Estimates, from a fitted model

For each compound: ML-estimated forbidden gap [electron volts]; ML-estimated coefficient of thermal conductivity [W/(cm K)]; ML-estimated shear modulus G [GPa]; ML-estimated formation enthalpy [eV/atom]
NdCeCuSe3 (neodymium cerium copper selenide) is 1.28, 0.009, 30.9, -1.73
Ag3Ga2In2La3S12 is 2.25, 0.0072, 27.0, -1.26
LiBaVO4 (lithium barium vanadium oxide) is 3.65, 0.023, 28.9, -2.85
Ca3AlSb3 is 0.92, 0.015, 24.6, -0.95
Fe0.8Ga1.2O3 (iron gallium oxide) is 2.42, 0.079, 82, -2.02
Cu2ZnGe0.85Sn0.15S4 is 2.01, 0.032, 33.8, -0.58
NaSb0.92As0.08F6 is 4.72, 0.026, 9.4, -2.62
Rb1.6K0.4TeCl6 is 2.54, 0.0054, 7.2, -1.41
Cs3AsP3S9 is 2.52, 0.0074, 6.7, -0.79
Na4HgI6 (sodium mercury iodide) is 3.02, 0.0041, 5.3, -1.12
antimony sulfochloride (SbSCl) is 2.27, 0.012, 13.0, -0.62
Bi0.74O6.94Pr1.26Ru2 is 0.23, 0.021, 66, -1.99
Ca5As3 (calcium arsenide) is 1.15, 0.021, 30.2, -1.24
SnSe0.67S0.21O0.09I0.03 is 0.98, 0.0069, 16.9, -0.51
barium gadolinium tantalate (Ba2GdTaO6) is 4.61, 0.028, 72, -3.45
Ca2O15P4Se is 5.79, 0.023, 30.8, -2.46
Ba2HfAg2Se5 (barium hafnium silver selenide) is 1.48, 0.0050, 22.9, -1.44
CdIn4As4Se is 0.50, 0.045, 25.1, -0.36
K2AgI2.25Cl0.75 is 3.51, 0.0038, 7.5, -1.36
Ca2ZnCu2(SO)2 is 2.75, 0.021, 45.1, -1.75
Ba3SN is 1.16, 0.016, 17.3, -1.31
Rb1.3Cs0.7NaYCl6 is 6.64, 0.0073, 10.1, -2.45
Ge0.29Pb0.71Se is 0.34, 0.0078, 21.9, -0.44
La2Ca(SeO)2 is 3.17, 0.027, 35.3, -3.07